Surrogate-model predictions (not first-principles results)

When a neutral vacant Ba site in RuMnCeBa$_{3}$O$_{9}$ [#166] (Ba-rich chemical potentials) is calculated with ML-r2SCAN, the formation energy is 6.1 eV.

We ran ML-r2SCAN on a neutral Ga vacancy in GaAlBi2 [I-42d] (Ga-rich) and found that its formation energy is 1.3 eV.